Estimated by a model fitted to DFT

| Compound | Case | Method | Remark | E(-1/-3) − E_VBM [eV] |
|---|---|---|---|---|
| Hf0.5Zr0.5O2 in hafnia's polar orthorhombic form, with Hf and Zr in alternate (001) planes | B_Zr-C_Hf pair | ML-estimated HSE06 | shallow levels aren't counted | 4.43 |